Machine-learning estimates, not calculations

According to ML-predicted r²SCAN+rVV10, the La2Sn2O7(100) (Fd-3m)/TiO2(112) (I4_1/amd) interface has a work of separation (WoS) of 1.46 J/m^2. At the ML-predicted r²SCAN+rVV10 level, the Mo2C(010) (Pbcn)/MoP2(010) (Cmc2_1) interface shows a work of separation (WoS) of 3.15 J/m^2. According to ML-predicted r²SCAN+rVV10, the Ca4As2O(101) (I4/mmm)/MgF2(101) (P4_2/mnm) interface has a work of separation (WoS) of 0.95 J/m^2. At the ML-predicted r²SCAN+rVV10 level, the TiIr3(110) (Pm-3m)/TlInS2(10-12) (P6_3/mmc) interface (remark: this method failed a lab check: work of separation) shows a work of separation (WoS) of 2.55 J/m^2.